Machine-learning estimates, not calculations

We ran surrogate hybrid DFT (HSE06) on the N_i-V_Ge associate in zinc-blende SiGe in F-43m (alloy in an ordered configuration) and found that its pair binding energy (isolated defects minus complex) for V_Ge (q = -1) + N_i (q = -1) -> (V_Ge–N_i) (q = -2) is 2.21 eV.

When the Lu_In-Al_In associate in zinc-blende InP is calculated with estimated hybrid DFT (HSE06), the pair binding energy (isolated defects minus complex) for Al_In (q = 0) + Lu_In (q = 0) -> (Al_In–Lu_In) (q = 0) is -0.01 eV.

When the Fe_i-V_Al associate in w-AlN is calculated with ML-predicted hybrid DFT (HSE06), the pair binding energy (isolated defects minus complex) for Fermi energy at the conduction band edge is 1.39 eV.

We ran estimated hybrid DFT (HSE06) on the H_i-Zr_Hf associate in o-HfO2 in Pca2_1 and found that its pair binding energy (isolated defects minus complex) for Fermi energy at mid-gap is -0.02 eV.